Calculated results with some random noise added

A complex of one S atom in place of a host N atom and Si occupying one Al site at nearest-neighbour separation in 2H-AlN was studied in approximate HSE06 (remark: at or just beyond a band edge in HSE06), where its thermodynamic 0/-2 level above the valence band equals 6 eV.

A C_O substitution paired with a Mg_Ga substitution in monoclinic Ga2O3 was studied in approximate HSE06 (remark: the host may rearrange around C_O–Mg_Ga(+1)), where its position of the +2/+1 level above the VBM equals 2.89 eV.

Within approximate HSE06, the Mg_Al-Y_Al complex in sapphire (Al2O3) is found to have an energy lowering upon pairing, Mg_Al(0) + Y_Al(0) → Mg_Al–Y_Al(0) of 0.55 eV.

Within approximate HSE06, an Al_Si substitution in sinoite (Si2N2O) is found to have a ε(0/-1) − E_V of 1.13 eV.

Within approximate HSE06, a single F atom replacing O immediately neighbouring B on the Be sublattice in wurtzite BeO (remark: B_Be–F_O can rearrange into a lower defect) is found to have a +2/+1 ionization level above the VBM of 5.43 eV.

A nearest-neighbor pair of a F_i interstitial and S at a N site in wurtzite GaN was studied in approximate HSE06 (remark: the host may rearrange around S_N–F_i(+2)), where its transition level above valence band (+2/0) equals 1 eV.

A complex of the Zr-on-Sc substitution and F on the O sublattice at nearest-neighbour separation in bixbyite Sc2O3 was studied in approximate HSE06, where its 0/-1 level relative to the VBM equals 6.45 eV.

Within approximate HSE06, a nearest-neighbor pair of silicon on the hafnium site and lanthanum on the hafnium site in monoclinic HfO2 is found to have a fixed-charge binding energy for La_Hf(-1) + Si_Hf(0) → La_Hf–Si_Hf(-1) of 1.05 eV.

Within approximate HSE06, Be on Ga's site next to Ga on As's site in zinc-blende GaAs is found to have a binding energy of the complex formed via Be_Ga(-1) + Ga_As(+1) → Be_Ga–Ga_As(0) of 0.52 eV.

Within approximate HSE06, Cl on the Se sublattice as a nearest neighbour of Cl substituting for Se in zinc-blende ZnSe (remark: the host may rearrange around Cl_Se–Cl_Se(0)) is found to have an equilibrium binding energy at the conduction band's bottom of 0.29 eV.

Within approximate HSE06, interstitial Zr carrying total charge +2 in YOF (rhombohedral, unpaired electrons: 2) (remark: In r2SCAN the search met a form with two or more host atoms on other elements' sites, 4.4 eV under the path's top; If the spin changes on the way, to 0 unpaired electrons, the barrier in r2SCAN could be as low as 4.44 eV; If the spin changes on the way, to 0 unpaired electrons, the barrier in HSE06 could be as low as 4.43 eV) is found to have a migration barrier (within the (0 0 1) plane) of 4.76 eV.

Within approximate HSE06, the P_Si-H_i complex in zircon, ZrSiO4 is found to have a transition level below conduction band (+2/0) of 2.19 eV.

The nearest-neighbour configuration of the N-on-Ge substitution and the C-on-Ge substitution in germanium was studied in approximate HSE06, where its pair binding energy at total charge -1 equals 0.24 eV.

Within approximate HSE06, Al on Si's site next to Al on Si's site in hafnon, HfSiO4 (remark: the host may rearrange around Al_Si–Al_Si(+1)) is found to have a transition level below conduction band (+1/0) of 6.74 eV.

The +2 state of Ni on interstitial sites in LiTaO3 (rhombohedral, unpaired electrons: 2) was studied in approximate r2SCAN, where its migration barrier (within the (0 0 1) plane) equals 1.85 eV.

Within approximate HSE06, a N_O substitution paired with interstitial fluorine in InGaZnO4 in P2/m (an ordered alloy) (remark: N_O–F_i(0) can rearrange into a lower defect; the host may rearrange around N_O–F_i(0); N_O–F_i can rearrange into a lower defect; F_i can rearrange into a lower defect) is found to have a binding energy of the 0 complex of 1.35 eV.